Machine-learning estimates, not calculations

Compound, Theory, Remark, Interface separation energy [J/m^2]
Ta5Ge3(110) (I4/mcm)/titanium dioxide (101) (I41/amd) stack, ML-estimated r2SCAN+rVV10, this method failed a lab check: work of separation, 2.33
zirconium disilicide (021) (Cmcm)/copper indium diselenide (101) (I-42d) stack, ML-estimated r2SCAN+rVV10, this method failed a lab check: work of separation, 1.14